According to ML-r²SCAN with HSE06 band edges, Ta2Co deposited on ZnTe (001) (remark: this method failed a lab check) has a hole barrier of 0.54 eV.